Surrogate-model predictions

| Formula | Theory | Remark | Work of separation [J m⁻²] |
|---|---|---|---|
| MgAg(100) on a strontium sulfide (100) substrate | ML-estimated r2SCAN+rVV10 | this method failed a lab check: work of separation | 0.6 |
| Hf3Te2(001) on a trimolybdenum silicide (100) substrate | ML-estimated r2SCAN+rVV10 | - | 1.3 |